Wherever a method is named below, the value is a machine-learned estimate of what it would give, not a calculation or measurement. Some random noise has been added.

Property: solute segregation energy (energy with the dopant at its preferred interface site less that with it in the semiconductor); system: a single tellurium atom replacing Si at the Ta/Si(110) interface (remark: an idealized interface); estimated r2SCAN value: -2.3 eV.
The segregation energy (minimum dopant energy over interface sites minus its energy within the semiconductor) for an interface between Gd (hcp) and Si(001) containing the Ga_Si substitutional defect (remark: an idealized interface), according to estimated r2SCAN, is about -1.08 eV.
The estimated HSE06 result for the E_b (> 0 is attractive) for neutral defects of Br on Si's site next to interstitial C in zinc-blende SiGe (F-43m, an ordered alloy) is about 1.36 eV.
This section concerns the Ca(001)/Ga2O3(100) (β-gallia type) interface after the addition of aluminum impurities at 2.3e14 cm⁻² (remark: this method failed a lab check: a work of adhesion's change between two substrates), whose relaxed work of adhesion in estimated r2SCAN+rVV10 is 1.7 J m⁻².
For a system consisting of Bi(0001) on fluorite-type CoSi2(111) with 8.2 atoms/nm² of oxygen between them (remark: this method has passed no lab check, and failed one on pairs that react), the estimated r2SCAN+rVV10 work of separation (relaxed, with the impurity staying on whichever surface gives the lower energy) is 0.4 J m⁻².
The estimated r2SCAN bulk-to-interface transfer energy (dopant energy at the best interface site minus that in the semiconductor) for a substitutional magnesium atom at the Zr5Ge3/Si(001) interface (remark: an idealized interface) is -4.4 eV.
Modelling a complex of a Sc interstitial and a vanadium interstitial in silicon-I with estimated HSE06, one finds that the complex binding energy (> 0 is attractive) for neutral pair from neutral constituents is 1.1 eV.
Turning to WGe2 on Si(001) with a single germanium atom replacing Si at the interface (remark: an idealized interface), the estimated r2SCAN interface segregation energy amounts to -0.3 eV.
The estimated r2SCAN value of the relaxed separation work for the interface between Sn(100) and β-YF3-type YF3(010) containing a sheet density of 1.4e15 hydrogen atoms per cm² (remark: not checked against measurements) is 0.1 J m⁻².
Within estimated HSE06, the overall cluster binding energy (all species neutral, positive when more stable than the fully separated parts) for a vacancy decorated with one In and two P on adjacent substitutional sites in α-germanium comes to 3.8 eV.
